# Learned estimates of DFT results for known or invented materials

ML-r²SCAN with HSE06 band edges gives a Ni_{Cu} center in AlGaCu2S4 [I-42m, No. 121] (remark: further charges may be stable) an E(0/−1) - E_VBM of 2.01 eV. ML-r²SCAN with HSE06 band edges gives a N_{S} center in Ga2S3 [Imm2, No. 44] (remark: further charges may be stable) an E(0/−1) - E_VBM of 0.56 eV. ML-HSE06 gives a Ni_{P} center in In5Ba2P5 [Pnma, No. 62] (remark: further charges may be stable) an E(0/−1) - E_VBM of 0.16 eV. ML-HSE06 gives a Mg_{Ga} center in AlGa3As4 [P-43m, No. 215] (remark: further charges may be stable) an E(0/−1) - E_VBM of 0.03 eV.